Please note that all values here are machine-learned estimates of the indicated method's results, not actual calculations or measurements. Some random noise has been added.

The binding energy (positive if they attract) (between neutral defects) obtained with estimated DFT-HSE06 for the P-Cr pair (P_O–Cr_i) in hexagonal La2O3 (P-3m1, No. 164) is 3.8 eV.
The predicted E<sub>bind</sub> (neutral defects, energy released on pairing) for the complex formed by substitutional Pt on the Si site and Au at an interstitial site (Pt<sub>Si</sub>–Au<sub>i</sub>) in zincblende SiGe (chemically ordered alloy), using estimated DFT-HSE06, is 1.5 eV.
Entry for a single Au adatom adjacent to an added N atom on top of the layer in 1L WS₂: estimated DFT-HSE06 pair binding energy (neutral charge states, negative if unbound) = 1.8 eV.
Our estimated DFT-r2SCAN estimate of the segregation energy (negative when the best interface site is more stable than a site inside the semiconductor) for the Au interstitial located at the Si(100)/Er₂Pt boundary (remark: an idealized interface) is about -4.0 eV.
The estimated DFT-HSE06 data give the Eb (neutral pair from neutral constituents, energy released on pairing) for H on Ge's site next to P on Si's site in zinc-blende SiGe (F-43m, an ordered alloy) as 2.0 eV.
In this work, the segregation energy (best interface site versus semiconductor bulk, negative values favour pile-up) for an interface between amorphous Al₀.₆Si₀.₄O₁.₇ and Si(100) containing B on a host lattice site (remark: an idealized interface; a learned potential made the glass) at the estimated DFT-r2SCAN level is 0.0 eV.
In the case of the Pt_i–Te_Si pair in diamond cubic silicon, the binding energy of the complex for neutral defects (> 0 is attractive) from estimated DFT-HSE06 is 0.8 eV.
As for an interface holding 10.1 atoms of C per square nanometre between Ir(111) and baddeleyite-structured ZrO₂(111) (remark: not checked against measurements), the film-substrate work of separation (including relaxation, with the impurity remaining on the surface where it is more stable) with estimated DFT-r2SCAN comes out at 0.84 J/m^2.
